Within ML-r²SCAN+rVV10, the Sr-terminated SrSnO3(010) (orthorhombic perovskite structure)–Rh(001) interface (remark: this method failed a lab check) is found to have a contact angle (CA) of 128 degrees.